| compound | functional | remark | barrier height ΦBn [eV] |
|---|---|---|---|
| 1L SnS2/Ag(100) interface | ML-r2SCAN+rVV10 with HSE06 band edges | this method failed a lab check | 0.15 |
| 1L MoS2/Zn(0001) interface | ML-r2SCAN+rVV10 with HSE06 band edges | this method failed a lab check | 0.37 |
| 1L PtS2/ZrTe2 interface | ML-r2SCAN+rVV10 with HSE06 band edges | this method failed a lab check | 0.79 |
| 1L MoSSe (Se side down)/Rh(100) interface | ML-r2SCAN+rVV10 with HSE06 band edges | this method failed a lab check | 1.04 |
| 1L SnSe/ZrSiSe interface | ML-r2SCAN+rVV10 with HSE06 band edges | this method failed a lab check | 1.40 |
| 1L GaSe/VTe2 interface | ML-r2SCAN+rVV10 with HSE06 band edges | this method failed a lab check | 1.42 |
| monolayer SnSe2 on CuZn(110) | ML-r2SCAN+rVV10 with HSE06 band edges | this method failed a lab check | 0.28 |
| monolayer PdS2 on Tl(0001) | ML-r2SCAN+rVV10 with HSE06 band edges | this method failed a lab check | 0.43 |
| 1L PtTe2/Cd(10-10) interface | ML-r2SCAN+rVV10 with HSE06 band edges | this method failed a lab check | 0.66 |
| 1L HfS2/Al(100) interface | ML-r2SCAN+rVV10 with HSE06 band edges | this method failed a lab check | 0.31 |
| 1L SnS/Re(0001) interface | ML-r2SCAN+rVV10 with HSE06 band edges | this method failed a lab check | 0.91 |
| 1L arsenene/Ru(11-20) interface | ML-r2SCAN+rVV10 with HSE06 band edges | this method failed a lab check | 1.05 |
| 1L ZrSe2/Tl(0001) interface | ML-r2SCAN+rVV10 with HSE06 band edges | this method failed a lab check | 0.21 |
| 1L InSe/CoSi2(111) interface | ML-r2SCAN+rVV10 with HSE06 band edges | this method failed a lab check | 0.74 |
| monolayer PbI2 on Ag(100) | ML-r2SCAN+rVV10 with HSE06 band edges | this method failed a lab check | -0.25 |
| 1L MoSSe (Se side down)/Td-WTe2 interface | ML-r2SCAN+rVV10 with HSE06 band edges | this method failed a lab check | 0.97 |
| 1L InSe/TiN(110) interface | ML-r2SCAN+rVV10 with HSE06 band edges | this method failed a lab check | 0.64 |
| 1L GaTe/ZrC(100) interface | ML-r2SCAN+rVV10 with HSE06 band edges | this method failed a lab check | 0.49 |
| 1L phosphorene/VSe2 interface | ML-r2SCAN+rVV10 with HSE06 band edges | this method failed a lab check | 1.17 |
| monolayer TiS3 on Cu(111) | ML-r2SCAN+rVV10 with HSE06 band edges | this method failed a lab check | 0.19 |
| 1L MoSSe (S side down)/Ni(111) interface | ML-r2SCAN+rVV10 with HSE06 band edges | this method failed a lab check | 0.66 |
| monolayer GeSe on NiSi2(111) | ML-r2SCAN+rVV10 with HSE06 band edges | this method failed a lab check | 1.02 |
| 1L h-BN/NbN(100) interface | ML-r2SCAN+rVV10 with HSE06 band edges | this method failed a lab check | 1.30 |
| 1L SnO/Rh(111) interface | ML-r2SCAN+rVV10 with HSE06 band edges | this method failed a lab check | 1.81 |
| 1L SnS2/TiN(100) interface | ML-r2SCAN+rVV10 with HSE06 band edges | this method failed a lab check | 0.13 |
| 1L GaSe/Ag(111) interface | ML-r2SCAN+rVV10 with HSE06 band edges | this method failed a lab check | 0.59 |
| 1L MoS2/Ta(110) interface | ML-r2SCAN+rVV10 with HSE06 band edges | this method failed a lab check | 0.88 |
| monolayer h-BN on VN(100) | ML-r2SCAN+rVV10 with HSE06 band edges | this method failed a lab check | 2.41 |
| 1L MoS2/WSi2(110) interface | ML-r2SCAN+rVV10 with HSE06 band edges | this method failed a lab check | 0.50 |
| 1L Bi2Te3/RuO2(110) interface | ML-r2SCAN+rVV10 with HSE06 band edges | this method failed a lab check | -0.15 |
| 1L SnS/RhTe2 interface | ML-r2SCAN+rVV10 with HSE06 band edges | this method failed a lab check | 1.53 |
| monolayer SnS on TaS2 | ML-r2SCAN+rVV10 with HSE06 band edges | this method failed a lab check | 1.91 |